Surrogate-model predictions

When cubic CeO2(111) deposited on trigonal Nd2O2S(0001) is calculated with ML-estimated r2SCAN+rVV10, the work of separation is 2.3 J m⁻². We ran ML-estimated r2SCAN+rVV10 on cubic FeRh(111) deposited on cubic PbSe(100) (remark: this method failed a lab check: work of separation) and found that its work of separation is 1.6 J m⁻². We ran ML-estimated r2SCAN+rVV10 on C2/c Bi2Ti4O11(201) on R-3m YOF(0001) and found that its work of separation is 0.7 J m⁻². We ran ML-estimated r2SCAN+rVV10 on tetragonal NbRu(111) deposited on cubic TiRu(100) and found that its work of separation is 4.8 J m⁻². When C2/c Cu6Sn5(110) on Fm-3m NdSe(100) is calculated with ML-estimated r2SCAN+rVV10, the work of separation is 1.4 J m⁻². When orthorhombic TiGe2(111) deposited on tetragonal PtS(101) is calculated with ML-estimated r2SCAN+rVV10 (remark: this method failed a lab check: work of separation), the work of separation is 1.7 J m⁻². When trigonal Ni2In3(10-10) deposited on cubic AuZn(111) is calculated with ML-estimated r2SCAN+rVV10, the work of separation is 2.4 J m⁻². We ran ML-estimated r2SCAN+rVV10 on cubic CdS(110) deposited on tetragonal Bi2OS2(001) and found that its work of separation is 0.5 J m⁻². We ran ML-estimated r2SCAN+rVV10 on cubic CoGa(110) deposited on cubic Na3OCl(110) (remark: this method failed a lab check: work of separation) and found that its work of separation is 0.5 J m⁻². We ran ML-estimated r2SCAN+rVV10 on I41/amd Mo2N(100) on P63/mmc YSF(10-10) (remark: this method failed a lab check: work of separation) and found that its work of separation is 0.9 J m⁻². When tetragonal WB(001) deposited on tetragonal V8N(100) is calculated with ML-estimated r2SCAN+rVV10, the work of separation is 6.1 J m⁻². We ran ML-estimated r2SCAN+rVV10 on hexagonal NbN(10-11) deposited on orthorhombic TiB(101) and found that its work of separation is 5.7 J m⁻².